ML-r2SCAN gives YNb2Be9 (space group I4_1/amd, no. 141) a cohesive energy of 4.35 eV/atom.